Estimated by a model fitted to DFT

Task: estimate the estimated r2SCAN+rVV10 result for tantalum dioxide (100) [P4_2/mnm] covered by hafnium monosilicide (001) [Pnma].
Answer: work of separation 1.7 J/m²